Machine-learning estimates for materials that may not exist (not first-principles results).

When Al$_{3}$BBeNiO$_{8}$ (Pmc2$_{1}$, No. 26) is calculated with ML-r2SCAN+U, the bulk elastic modulus is 230 GPa.
We ran ML-r2SCAN meta-GGA on ZrNiSb (Cmce) and found that its bulk elastic modulus is 132 GPa.
We ran ML-GGA-PBEsol on B$_{4}$Ba$_{4}$Be$_{4}$Cl$_{2}$IKO$_{18}$P$_{2}$ (P4$_{2}$nm, No. 102) and found that its bulk elastic modulus is 60 GPa.
We ran ML-r2SCAN meta-GGA on GaLi$_{2}$O$_{4}$Tl (I-42m, No. 121) and found that its bulk elastic modulus is 91 GPa.
When Dy$_{12}$Ge$_{5}$S$_{32}$SnSr$_{2}$ (P1, No. 1) is calculated with ML-r2SCAN meta-GGA, the bulk elastic modulus is 61 GPa.
We ran ML-r2SCAN meta-GGA on Ga$_{16}$GeHfSi$_{3}$ (Cmcm, No. 63) and found that its bulk elastic modulus is 72 GPa.
We ran ML-r2SCAN meta-GGA on NaO$_{12}$Ru$_{4}$Zn$_{3}$ (R3m, No. 160) and found that its bulk elastic modulus is 197 GPa.
We ran ML-r2SCAN meta-GGA on Ir$_{2}$LaMg$_{3}$RhY$_{2}$ (Amm2, No. 38) and found that its bulk elastic modulus is 89 GPa.
We ran ML-r2SCAN meta-GGA on CuInMg$_{2}$S$_{4}$ (I-42m, No. 121) and found that its bulk elastic modulus is 65 GPa.
When CaAl2Se2S2 (P-1) is calculated with ML-r2SCAN+rVV10, the bulk elastic modulus is 36.9 GPa.
When ScSi$_{3}$ (Pm-3n, No. 223) is calculated with ML-r2SCAN meta-GGA, the bulk elastic modulus is 101 GPa.
We ran ML-r2SCAN meta-GGA on GaInN$_{2}$Zr$_{4}$ (P-6m2, No. 187) and found that its bulk elastic modulus is 148 GPa.
When Ag16InGa7Al8S32 (I-4) is calculated with ML-r2SCAN meta-GGA, the bulk elastic modulus is 67 GPa.
When O$_{24}$TmY$_{15}$ (C2, No. 5) is calculated with ML-r2SCAN meta-GGA, the bulk elastic modulus is 152 GPa.
When In$_{2}$O$_{5}$W$_{2}$ (P2$_{1}$/c, No. 14) is calculated with ML-r2SCAN+rVV10, the bulk elastic modulus is 76 GPa.
We ran ML-r2SCAN+U on CuNa$_{2}$O$_{2}$ (Immm, No. 71) and found that its bulk elastic modulus is 73 GPa.